A fitted model's guesses for known or invented materials.

Compound & Theory & Remark & Result \\
\hline
interface of Al0.9375Ga0.0625As0.25P0.75 with GaSb0.125P0.875 grown on GaP(001) & ML-HSE06 + SOC & this method failed a lab check & conduction band discontinuity ΔEc (positive if higher in GaP0.875Sb0.125) 0.47 eV \\
Si0.9375Ge0.0625/Hg0.3125Zn0.6875S0.875Se0.125 on Ge(001) & ML-HSE06 + SOC & this method failed a lab check & conduction band discontinuity ΔEc (positive if higher in Hg0.3125Zn0.6875S0.875Se0.125) 0.14 eV \\
GaAs0.5625P0.4375/GaAs0.125P0.875 on Al0.9375Ga0.0625As(001) & ML-HSE06 + SOC & this method failed a lab check & conduction band discontinuity ΔEc (positive if higher in GaAs0.125P0.875) -0.17 eV \\
interface of Ge with Ga0.25In0.75P grown on GaAs(001) & ML-HSE06 + SOC & this method failed a lab check & conduction band discontinuity ΔEc (positive if higher in In0.75Ga0.25P) 0.00 eV \\
interface of Ge with GaP0.1875As0.8125 grown on AlP0.875Sb0.125(110) & ML-HSE06 + SOC & this method failed a lab check & conduction band discontinuity ΔEc (positive if higher in GaAs0.8125P0.1875) 0.25 eV \\
interface of Ga0.625Al0.375Sb with Hg0.5Cd0.25Mg0.25Se grown on InP(001) & ML-HSE06 + SOC & this method failed a lab check & conduction band discontinuity ΔEc (positive if higher in Hg0.5Cd0.25Mg0.25Se) -1.20 eV \\
interface of GaP0.3125As0.6875 with Ga0.0625Al0.9375As grown on GaAs0.3125P0.6875(001) & ML-HSE06 + SOC & this method failed a lab check & conduction band discontinuity ΔEc (positive if higher in Al0.9375Ga0.0625As) -0.44 eV \\
interface of Ge with GaP0.0625As0.9375 grown on Si0.1875Ge0.8125(001) & ML-HSE06 + SOC & this method failed a lab check & conduction band discontinuity ΔEc (positive if higher in GaAs0.9375P0.0625) 0.01 eV \\
interface of MgSe0.375S0.625 with MgSe0.1875S0.8125 grown on GaAs0.875P0.125(001) & ML-HSE06 + SOC & this method failed a lab check & conduction band discontinuity ΔEc (positive if higher in MgS0.8125Se0.1875) 0.03 eV \\
interface of GaSb with Al0.0625Ga0.9375As0.75P0.25 grown on GaAs(001) & ML-HSE06 + SOC & this method failed a lab check & conduction band discontinuity ΔEc (positive if higher in Al0.0625Ga0.9375As0.75P0.25) 0.00 eV \\
Ge0.875Sn0.125/Si0.28125Ge0.71875 on Si0.90625Ge0.09375(001) & ML-HSE06 + SOC & this method failed a lab check & conduction band discontinuity ΔEc (positive if higher in Si0.28125Ge0.71875) 0.00 eV \\
interface of AlSb0.5As0.5 with Ga0.25Al0.75As grown on GaSb(001) & ML-HSE06 + SOC & this method failed a lab check & conduction band discontinuity ΔEc (positive if higher in Al0.75Ga0.25As) -0.27 eV \\